SrLa2Ni in No. 160
functional: ML-r2SCAN
shear modulus: 8.8 GPa

Ni(100)–ZrS2 monolayer interface
functional: ML-r2SCAN+rVV10
unrelaxed work of separation: 2.08 J/m²

Sc3Y2In2 in Cmmm
functional: ML-r2SCAN
bulk modulus: 58 GPa

bilayer ThS3
functional: ML-r2SCAN+rVV10
remark: this method failed a lab check
work of separation: 0.279 J/m²

W(110) bonded to B-terminated Mo2B(001) (CuAl2 structure)
functional: ML-r2SCAN+rVV10
remark: this method failed a lab check
work of separation: 5.62 J/m²

perovskite SrBiO3(011) on a monoclinic ScAl3N4(010) [wurtzite (11-20)] substrate
functional: ML-r2SCAN+rVV10
remark: this method failed a lab check
work of separation: 1.64 J/m²

KNa9In2O8 in No. 62, O vacancy hopping, ion charge: -2, path: the easiest
functional: ML-r2SCAN on a learned potential's paths
migration barrier: 0.85 eV

Mg3ZnGa8O16 in Ibam
functional: ML-HSE06
predicted band gap: 4.23 eV

Zn3Al5Re4O11N5 in R3m, at 300 K
functional: ML-r2SCAN
isotopically pure lattice thermal conductivity: 21.3 W/(m K)

amorphous Al60Si30La10 oxide
functional: ML-r2SCAN
remark: a learned potential made the glass
formation energy: -3.13 eV/atom

HfSi2N2 in No. 164, v_N^0, at the N-rich extreme
functional: ML-r2SCAN+D4
defect formation energy: 3.21 eV

Si72C28 glass (ρ = 2.203 g/cm³)
functional: ML-r2SCAN+rVV10
remark: a learned potential made the glass
Young's modulus: 122 GPa

hexagonal Nb4AlC3(0001)/tetragonal SnO2(100) interface, lattice match 2
functional: ML-r2SCAN+rVV10 with HSE06 band edges
remark: this method failed a lab check
electron barrier: -0.51 eV

W in Pm-3n, dilute Nb solute
functional: ML-r2SCAN
heat of solution from its element: 0.05 eV

Mg3ZrO5 in No. 12
functional: ML-HSEsol
electronic permittivity: 3.26

MgSO4 (anhydrous magnesium sulfate) in No. 216, (3 1 1)-oriented surface
functional: ML-r2SCAN
ionization energy: 7.52 eV